Estimated by a model fitted to DFT

{"compound": "ScPd3(111) on Ba3V2O8(0001)", "method": "estimated r2SCAN+rVV10", "remark": "this method failed a lab check: work of separation", "interface separation energy [J m-2]": 1.01}
{"compound": "Pt(111) on FeAs2(101)", "method": "estimated r2SCAN+rVV10", "remark": "this method failed a lab check: work of separation", "interface separation energy [J m-2]": 3.13}